Surrogate-model predictions

surrogate r2SCAN+rVV10 run on 3C-Ag(110) grown on hexagonal MoTe2(0001) (remark: this method failed a lab check: work of separation) finished: work of separation W_sep = 0.9 J m⁻²
surrogate r2SCAN+rVV10 run on hexagonal YSi2(10-10) grown on B2 SmRh(100) finished: work of separation W_sep = 4 J m⁻²
surrogate r2SCAN+rVV10 run on cubic HoTl(110) grown on body-centered cubic Ra(110) finished: work of separation W_sep = 1.3 J m⁻²
surrogate r2SCAN+rVV10 run on α-Ti3SiC2(0001) grown on rhombohedral Bi(0001) finished: work of separation W_sep = 2 J m⁻²
surrogate r2SCAN+rVV10 run on CrB-type NiB(110) grown on hexagonal Ho(10-10) finished: work of separation W_sep = 4 J m⁻²
surrogate r2SCAN+rVV10 run on cubic Mo3Ge(100) grown on 3C-Ag(111) finished: work of separation W_sep = 2.5 J m⁻²
surrogate r2SCAN+rVV10 run on AlB2-type YbSi2(11-21) grown on cubic TiIr3(110) finished: work of separation W_sep = 4.8 J m⁻²
surrogate r2SCAN+rVV10 run on hexagonal Pd2Ge(10-10) grown on rhombohedral Bi(01-12) finished: work of separation W_sep = 1.7 J m⁻²
surrogate r2SCAN+rVV10 run on Fm-3m Pt(100) on Pnma TaVO5(100) (remark: this method failed a lab check: work of separation) finished: work of separation W_sep = 0.6 J m⁻²
surrogate r2SCAN+rVV10 run on cubic SrHg(100) grown on tetragonal LaCuOSe(100) (remark: this method failed a lab check: work of separation) finished: work of separation W_sep = 1.2 J m⁻²
surrogate r2SCAN+rVV10 run on hexagonal Ta4AlC3(0001) grown on hexagonal CaAgAs(10-10) (remark: this method failed a lab check: work of separation) finished: work of separation W_sep = 3 J m⁻²
surrogate r2SCAN+rVV10 run on cubic Ca(110) grown on tetragonal TiAl3(001) finished: work of separation W_sep = 1.7 J m⁻²
surrogate r2SCAN+rVV10 run on inverse perovskite Ti3AlN(111) grown on hexagonal Mg(0001) finished: work of separation W_sep = 2.1 J m⁻²
surrogate r2SCAN+rVV10 run on Fe(110) in contact with OsB2(110) (remark: this method has passed no lab check, and failed one on pairs that react) finished: work of separation W_sep = 4.5 J m⁻²
surrogate r2SCAN+rVV10 run on fcc Cu(111) grown on tetragonal TaO2(100) finished: work of separation W_sep = 1 J m⁻²
surrogate r2SCAN+rVV10 run on Im-3m Ta(111) on R-3m KTbS2(0001) (remark: this method failed a lab check: work of separation) finished: work of separation W_sep = 0.4 J m⁻²
surrogate r2SCAN+rVV10 run on orthorhombic Ag3PS4(010) grown on rhombohedral YOF(0001) finished: work of separation W_sep = 0.4 J m⁻²
surrogate r2SCAN+rVV10 run on monoclinic SrBi2O4(100) grown on tetragonal Cu2ZnSiTe4(110) finished: work of separation W_sep = 0.4 J m⁻²
surrogate r2SCAN+rVV10 run on tetragonal FePd(101) grown on cubic Ca(100) finished: work of separation W_sep = 2.4 J m⁻²
surrogate r2SCAN+rVV10 run on Rh(001) on Ti-ended Ti2GaC(0001) (211 MAX structure) (remark: this method has passed no lab check, and failed one on pairs that react) finished: work of separation W_sep = 6.4 J m⁻²
surrogate r2SCAN+rVV10 run on Pm-3m LuMg(100) on P-31c Ti3O(10-11) finished: work of separation W_sep = 2.8 J m⁻²
surrogate r2SCAN+rVV10 run on tetragonal MoSi2(001) grown on CsCl-type TiTc(100) finished: work of separation W_sep = 6.6 J m⁻²
surrogate r2SCAN+rVV10 run on orthorhombic Ni2Si(001) grown on orthorhombic Si2N2O(100) (remark: this method failed a lab check: work of separation) finished: work of separation W_sep = 2.6 J m⁻²
surrogate r2SCAN+rVV10 run on cubic Mg2Si(110) grown on monoclinic LaTaO4(100) finished: work of separation W_sep = 1 J m⁻²